# ML estimates for possibly hypothetical materials

We ran ML-DFT (r2SCAN) on Rb6MgO4 (P63mc) (at 300 K) and found that its phonon thermal conductivity κ$_{ph}$ in grains of size 100 nm is 0.95 W/(m K).

We ran ML-r2SCAN+U on LiFe(SeO$_{3}$)$_{2}$ (I-42d, #122) (T = 300 K) and found that its phonon thermal conductivity κ$_{ph}$ in grains of size 100 nm is 2.05 W/(m K).

We ran ML-DFT (r2SCAN) on Cd$_{2}$Al$_{2}$S$_{5}$ (P2$_{1}$, #4) (T = 300 K) and found that its phonon thermal conductivity κ$_{ph}$ in grains of size 100 nm is 1.71 W/(m K).

We ran ML-r2SCAN+rVV10 on Ca2MgAsP (Cmc21) (at 300 K) and found that its phonon thermal conductivity κ$_{ph}$ in grains of size 100 nm is 2.66 W/(m K).

We ran ML-DFT (r2SCAN) on Sr$_{3}$Ga$_{3}$NbGe$_{2}$O$_{14}$ (P321, #150) (T = 300 K) and found that its phonon thermal conductivity κ$_{ph}$ in grains of size 100 nm is 1.53 W/(m K).

When CsRbSnTeS$_{2}$ (C2/m, #12) (T = 300 K) is calculated with ML-r2SCAN+rVV10, the phonon thermal conductivity κ$_{ph}$ in grains of size 100 nm is 0.398 W/(m K).

We ran ML-DFT (r2SCAN) on Ba4ZnP2O10 (Cmce) (at 300 K) and found that its phonon thermal conductivity κ$_{ph}$ in grains of size 100 nm is 1.18 W/(m K).

We ran ML-DFT (r2SCAN) on CuSr(SeO$_{4}$)$_{2}$ (P2$_{1}$/c, #14) (T = 300 K) and found that its phonon thermal conductivity κ$_{ph}$ in grains of size 100 nm is 1.29 W/(m K).

When K2SnO3 (Pnma) (at 300 K) is calculated with ML-DFT (r2SCAN), the phonon thermal conductivity κ$_{ph}$ in grains of size 100 nm is 1.36 W/(m K).

When SrPbO$_{2}$Cl (Cmcm, #63) (T = 300 K) is calculated with ML-DFT (r2SCAN), the phonon thermal conductivity κ$_{ph}$ in grains of size 100 nm is 2.09 W/(m K).

When ZnCoCrO$_{4}$ (P4$_{1}$22, #91) (T = 300 K) is calculated with ML-r2SCAN+U, the phonon thermal conductivity κ$_{ph}$ in grains of size 100 nm is 12.8 W/(m K).

We ran ML-DFT (r2SCAN) on CuMg(TeO4)2 (P21/c) (at 300 K) and found that its phonon thermal conductivity κ$_{ph}$ in grains of size 100 nm is 6.8 W/(m K).

We ran ML-DFT (r2SCAN) on YPdRuO$_{5}$ (P2$_{1}$/c, #14) (T = 300 K) and found that its phonon thermal conductivity κ$_{ph}$ in grains of size 100 nm is 4.13 W/(m K).

When Rb$_{2}$AlO$_{3}$ (Cmce, #64) (T = 300 K) is calculated with ML-r2SCAN+U, the phonon thermal conductivity κ$_{ph}$ in grains of size 100 nm is 1.33 W/(m K).

We ran ML-DFT (r2SCAN) on GaTaO$_{4}$ (gallium tantalate) (P2/c, #13) (T = 300 K) and found that its phonon thermal conductivity κ$_{ph}$ in grains of size 100 nm is 6.0 W/(m K).

We ran ML-DFT (r2SCAN) on Zn2TeSe (P-4m2) (at 300 K) and found that its phonon thermal conductivity κ$_{ph}$ in grains of size 100 nm is 5.8 W/(m K).

When SrAlO2 (C2/m) (at 300 K) is calculated with ML-DFT (r2SCAN), the phonon thermal conductivity κ$_{ph}$ in grains of size 100 nm is 3.83 W/(m K).

We ran ML-r2SCAN+rVV10 on Pt$_{2}$SeS$_{3}$ (C2/m, #12) (T = 300 K) and found that its phonon thermal conductivity κ$_{ph}$ in grains of size 100 nm is 22.8 W/(m K).

When KFeP2O7 (P21/c) (at 300 K) is calculated with ML-r2SCAN+U, the phonon thermal conductivity κ$_{ph}$ in grains of size 100 nm is 1.44 W/(m K).

We ran ML-DFT (r2SCAN) on SrAgP (P-6m2) (at 300 K) and found that its phonon thermal conductivity κ$_{ph}$ in grains of size 100 nm is 2.96 W/(m K).

When GaGePS (P2$_{1}$/m, #11) (T = 300 K) is calculated with ML-r2SCAN+rVV10, the phonon thermal conductivity κ$_{ph}$ in grains of size 100 nm is 10.9 W/(m K).

When Ba(OH)Cl (barium hydroxide chloride) (Pnma, #62) (T = 300 K) is calculated with ML-DFT (r2SCAN), the phonon thermal conductivity κ$_{ph}$ in grains of size 100 nm is 1.34 W/(m K).

When K$_{4}$In$_{3}$AlP$_{4}$ (I4$_{1}$/amd, #141) (T = 300 K) is calculated with ML-DFT (r2SCAN), the phonon thermal conductivity κ$_{ph}$ in grains of size 100 nm is 1.01 W/(m K).

We ran ML-DFT (r2SCAN) on AgCo$_{2}$(Ge$_{2}$O$_{7}$)$_{2}$ (P-1, #2) (T = 300 K) and found that its phonon thermal conductivity κ$_{ph}$ in grains of size 100 nm is 4.4 W/(m K).